ML estimates for known or invented materials:

## CaIn2Zn2 (R-3m), (10-11) surface
ML-r2SCAN+rVV10 results
γ_surf: 0.86 J/m^2

## Ba2Ti3AgC2 (Cmce)
ML-DFT-r2SCAN results
shear modulus of elasticity: 24.5 GPa

## NaErS2 (R-3m), magnesium at the sodium position (Mg(Na))
ML-DFT-HSE06 results
remark: further charges may be stable; 4f levels left out
ε(+1/0) − E_v: 3.22 eV

## In(101) on Ti-ended TiB2(0001) (aluminium diboride structure)
ML-r2SCAN+rVV10 results
remark: this method failed a lab check
work of separation (WoS): 3.25 J/m^2